Rough figures, taken from calculations and perturbed at random

bixbyite In2O3, O interstitial by approximate HSE06 => transition level above valence band (0/-2) 2.56 eV
monoclinic ZrO2, Ti replacing a Zr atom beside C on the O site by approximate HSE06 => energy of the +2/-2 transition above the valence band top 3.05 eV
alpha-quartz SiO2 [P3221], Sn on the Si site next to a V_Si vacancy by approximate HSE06 (remark: Sn_Si–v_Si(-1) can rearrange into a lower defect; Sn_Si–v_Si(-2) can rearrange into a lower defect; Sn_Si–v_Si(-2) may not be converged; Sn_Si–v_Si can rearrange into a lower defect) => transition level for -1/-2 relative to the VBM 4.76 eV
β-Ga2O3 [C2/m], F substituting for O in the first coordination shell of Ge at a site normally held by Ga by approximate HSE06 => transition level above valence band (+2/0) 3.16 eV
diamond (C), Sn at a C site beside Be in place of one C atom by approximate HSE06 => ε(-1/-2) − E_V 5.2 eV
bixbyite Sc2O3, F substituting for O by approximate HSE06 => thermodynamic charge transition level (+1/0) from the valence band 5.1 eV
β-Si3N4, Ge_Si-O_N pair by approximate HSE06 => ε(+1/-1) referenced to the valence band edge 3.36 eV
InGaZnO4 [P2/m], Li_Zn substitutional defect in the first coordination shell of the Ga vacancy, an ordered alloy by approximate HSE06 (remark: the host may rearrange around Li_Zn–v_Ga(-1); Li_Zn–v_Ga(-3) can rearrange into a lower defect; Li_Zn–v_Ga can rearrange into a lower defect) => E(-1/-3) − E_VBM 2.34 eV
diamond cubic Si [Fd-3m], substitutional Se on the Si sublattice beside Sb at a Si site by approximate HSE06 => +2/+1 level, VBM-referenced -0.32 eV
HfSiO4 [I41/amd], B replacing a Si atom next to a vacant O site by approximate HSE06 (remark: B_Si–v_O(-4) has rearranged away from the named sites; some electrons of B_Si–v_O(-4) may be the host's own; B_Si–v_O(-4) may not be converged) => ε(-1/-4) − E_V 6.81 eV
4H-SiC, P occupying one C site paired with the S-on-C substitution at nearest-neighbour distance by approximate HSE06 => energy of the +3/+2 transition above the valence band top 1.93 eV
monoclinic HfO2 [P21/c], Si on Hf's site next to Y on Hf's site by approximate HSE06 (remark: some electrons of Si_Hf–Y_Hf(-2) may be the host's own; some electrons of Si_Hf–Y_Hf(-3) may be the host's own) => location of ε(-2/-3) above the valence band edge 5.25 eV
α-Al2O3, first-neighbour pair formed by the C-on-O substitution and substitutional C on the O site by approximate HSE06 (remark: a level of C_O–C_O may be missing) => transition level above valence band (+1/0) 4.25 eV
wurtzite AlN, Ti on Al's site next to Zr on Al's site by approximate HSE06 => +1/0 level, VBM-referenced 3.47 eV
HfZrO4 [Pc], extra, interstitial oxygen atom next to an oxygen atom at an interstitial site, an ordered alloy by approximate HSE06 (remark: the host may rearrange around O_i–O_i(+4); O_i–O_i(+4) may not be converged) => transition level above valence band (+4/+2) 0.83 eV
zinc-blende AlAs, O_As-O_As pair by approximate HSE06 (remark: the host may rearrange around O_As–O_As(0); the host may rearrange around O_As–O_As(-2)) => ε(0/-2) − E_V 1.73 eV
rhombohedral LaAlO3, complex of a F_O substitution and the lanthanum vacancy by approximate HSE06 => +2/+1 ionization level above the VBM 0.77 eV
zinc-blende GaAs, Zn_Ga-V_Ga complex by approximate HSE06 (remark: Zn_Ga–v_Ga can rearrange into a lower defect) => transition level above valence band (-2/-3) 0.89 eV
zinc-blende GaP, O on the P site by approximate HSE06 => transition level above valence band (0/-1) 1.25 eV
hexagonal La2O3, substitutional Si on the La sublattice next to substitutional Si on the La sublattice by approximate HSE06 => energy of the +2/0 transition above the valence band top 4.41 eV
2H-WS2 [P63/mmc], complex of one N atom in place of a host S atom and a single Nb atom replacing W at nearest-neighbour separation by approximate HSE06 => 0/-1 thermodynamic level (from VBM) 0.59 eV
zinc-blende GaSb, Te on Sb's site next to a vacancy of Ga by approximate HSE06 => transition level for -1/-2 relative to the VBM 0.07 eV
orthorhombic Si2N2O, C_N-O_N pair by approximate HSE06 (remark: C_N–O_N(0) has rearranged away from the named sites) => ε(0/-2) referenced to the valence band edge 4.74 eV
wurtzite GaN, complex of a carbon atom occupying a gallium site and a Sc_Ga substitution by approximate HSE06 => E(+2/+1) − E_VBM 0.65 eV